| Compound | Space group | Functional | Interband ε$_2$ at 1 eV |
|---|---|---|---|
| UB2Sn2 | I4/mmm | ML-r²SCAN | 38 |
| W$_8$Rh | I4/mmm, tetragonal | ML-r²SCAN | 43 |
| Nb$_3$Ti$_3$Si$_2$ | P$\bar{4}$m2, tetragonal | ML-r²SCAN | 40 |
| AgNiCo$_5$In$_8$Al$_5$ | Pmmm, orthorhombic | ML-r²SCAN | 26 |